Estimates from a network trained on simulations (not first-principles results)

| crystal | space group | system | method | remark | result |
|---|---|---|---|---|---|
| cubic ordered AlSb<sub>0.75</sub>As<sub>0.25</sub> | P-43m | La<sub>As</sub> | an ML model of the study of a defect (r2SCAN+rVV10, against HSE06's band edges) | further charges may be stable | mid-gap defect formation energy in the most favourable chemical-potential limit 3.3 eV |
| tetragonal Sc<sub>2</sub>Bi<sub>4</sub>O<sub>8</sub>Te (001) surface | P4/mmm | - | ML-r2SCAN+rVV10 | - | E<sub>surf</sub> 0.4 J m⁻² |
| SnC4O4Cl | P21/c | - | ML-HSE06 | - | predicted bandgap energy 3.0 eV |
| triclinic (P<sub>2</sub>)PbF<sub>5</sub> | P-1 | - | ML-r2SCAN+rVV10 | - | hole mass 1.1 m_e |
| CuAlS2 | P-4m2 | Ge on Al's site | ML-HSE06 | further charges may be stable | trap level E<sub>t</sub> − E<sub>v</sub> (0/-) 1.7 eV |
| triclinic Bi<sub>28</sub>Mo<sub>2</sub>O<sub>47</sub> (bismuth molybdenum oxide) | P1 | N<sub>O</sub> | an ML model of the study of a defect (r2SCAN, against HSE06's band edges) | further charges may be stable | mid-gap defect formation energy in the most favourable chemical-potential limit 2.0 eV |
| HfO<sub>2</sub>–Nb<sub>2</sub>O<sub>5</sub>–Ta<sub>2</sub>O<sub>5</sub> glass (68.4 mol% HfO<sub>2</sub>, 25 mol% Nb<sub>2</sub>O<sub>5</sub>, 6.6 mol% Ta<sub>2</sub>O<sub>5</sub>) | - | - | ML-r2SCAN with HSE06's shift | a learned potential made the glass; this method failed a lab check | predicted optical band gap E<sub>g</sub> from the Tauc plot 4.3 eV |
| I4/mmm In(101) on F-43m GaAs(110) | - | - | ML-r2SCAN+rVV10 with HSE06 band edges | this method failed a lab check | n-type barrier height 0.9 eV |
| monoclinic Ba<sub>2</sub>CaHfTiN<sub>2</sub> | Cm | - | ML-r2SCAN | - | ρ(300 K) 48 uOhm cm |
| Ag2SnTe2S | Cmc21 | interstitial H, in the growth that favours it most | ML-r2SCAN+rVV10 with HSE06 band edges | further charges may be stable | defect formation enthalpy with the Fermi energy at midgap 1.3 eV |
| monoclinic YPS | C2/m | v<sub>Y</sub> migration, ion charge: 3, path: the easiest | ML-r2SCAN on a learned potential's paths | - | barrier height for migration 1.5 eV |
| monoclinic Na<sub>2</sub>FeIO<sub>6</sub> | P2<sub>1</sub>/c | - | ML-r2SCAN | - | ε<sub>s</sub> 17 |
| film of a-Mg<sub>0.6</sub>Ge<sub>0.4</sub>O<sub>1.4</sub> on Ge | - | - | ML-r2SCAN with hybrid band edges, after melting in r2SCAN | this method failed a lab check | CBO (Mg<sub>0.6</sub>Ge<sub>0.4</sub>O<sub>1.4</sub> relative to Ge) 1.8 eV |
| orthorhombic Pd-Sn compound PdSn<sub>2</sub> | Pbca | - | ML-r2SCAN+rVV10 | - | predicted bandgap energy 0.0 eV |
| YZr4Te4 | I4/m | - | ML-r2SCAN, quasi-harmonic to first order | - | average linear CTE at 300 K (r2SCAN) 11 ppm/°C |
| TiNiI3 | Cmcm | (010) surface | ML-RPBE | - | RPBE ΔE<sub>ads</sub>(*H) 0.6 eV |
| tetragonal Ca-Mg-Zn-Sc compound Ca<sub>2</sub>MgZnSc<sub>4</sub> | I-4m2 | v<sub>Ca</sub><sup>0</sup>, Ca-rich conditions | ML-r2SCAN+rVV10 | - | energy of formation 1.4 eV |
| Tm(SeO3)Cl | Pnma | (101) surface, from the bulk band edges | ML-r2SCAN | 4f levels left out | valence band maximum below the vacuum level 8.1 eV |
| Sr in Pd at 700 K | - | - | ML-r2SCAN | - | ΔG<sub>seg</sub> at grain boundaries -1.0 eV |
| two-layer ZnAl<sub>2</sub>S<sub>4</sub> (bulk space group 186) | - | - | ML-r2SCAN+rVV10 | this method failed a lab check | energy per unit area required to separate the layers 0.45 J m⁻² |
| PdSn4Se3 | Pm | - | ML-r2SCAN+rVV10 | - | formation enthalpy -0.4 eV/atom |
| tetragonal KCaWReO<sub>8</sub> (110) surface | I4<sub>1</sub>/a | - | ML-r2SCAN | - | E<sub>surf</sub> 0.4 J m⁻² |
| rhombohedral dimagnesium silicate | R-3 | Al<sub>Si</sub> | an ML model of the study of a defect (r2SCAN, against HSE06's band edges, with one trapped carrier's self-interaction removed) | further charges may be stable | mid-gap defect formation energy in the most favourable chemical-potential limit 0.8 eV |
| orthorhombic InFeSe<sub>2</sub>S | Cmc2<sub>1</sub> | - | ML-r2SCAN | - | r2SCAN electronic dielectric constant 10 |